Estimates for ideal, clean interfaces

film of orthorhombic VB(010) on rhombohedral HgIn(112̄0) by surrogate r2SCAN+rVV10 => work of separation W_sep 2.9 J/m^2
film of hexagonal Hf₅Al₃N(101̄0) on orthorhombic BaAu₂P₄(001) by surrogate r2SCAN+rVV10 (remark: this method failed a lab check: work of separation) => work of separation W_sep 2.8 J/m^2
film of B2 HoRh(110) on hexagonal BaNiO₃(112̄0) by surrogate r2SCAN+rVV10 (remark: this method failed a lab check: work of separation) => work of separation W_sep 4 J/m^2
film of fcc Pt(111) on bcc Li(100) by surrogate r2SCAN+rVV10 => work of separation W_sep 3.5 J/m^2
film of orthorhombic Ir₂Si(001) on rocksaline MgMoN₂(0001) by surrogate r2SCAN+rVV10 (remark: this method failed a lab check: work of separation) => work of separation W_sep 2.5 J/m^2
film of hexagonal Ti₅Si₃(0001) on hexagonal Tb(101̄1) by surrogate r2SCAN+rVV10 => work of separation W_sep 2.9 J/m^2
film of cubic SrPd₂(111) on Cu3Au-type PaIr₃(111) by surrogate r2SCAN+rVV10 => work of separation W_sep 3.2 J/m^2
R-3m KNdS2(0001) on P-3m1 Li2CeN2(0001) by surrogate r2SCAN+rVV10 => work of separation W_sep 0.4 J/m^2
film of orthorhombic Nb₂B₃(010) on orthorhombic TiSi(001) by surrogate r2SCAN+rVV10 => work of separation W_sep 3.8 J/m^2
Fm-3m InTe(111) on F-43m AlP(110) by surrogate r2SCAN+rVV10 (remark: this method failed a lab check: work of separation) => work of separation W_sep 0.7 J/m^2
film of cubic CaTe(100) on cubic MgTe₂(100) by surrogate r2SCAN+rVV10 => work of separation W_sep 0.3 J/m^2
R-3c InF3(10-14) on Cmc21 K2S3(100) by surrogate r2SCAN+rVV10 => work of separation W_sep 1.3 J/m^2
film of fcc Cu(111) on trigonal CaCd₂Sb₂(011̄1) by surrogate r2SCAN+rVV10 (remark: this method failed a lab check: work of separation) => work of separation W_sep 1.5 J/m^2
film of rutile IrO₂(101) on cubic GaP(100) by surrogate r2SCAN+rVV10 (remark: this method failed a lab check: work of separation) => work of separation W_sep 2.2 J/m^2
film of cubic HfW₂(111) on hexagonal YCu₅(112̄1) by surrogate r2SCAN+rVV10 => work of separation W_sep 4.1 J/m^2
film of fcc Pd(111) on cubic LaPb₃(100) by surrogate r2SCAN+rVV10 => work of separation W_sep 3.2 J/m^2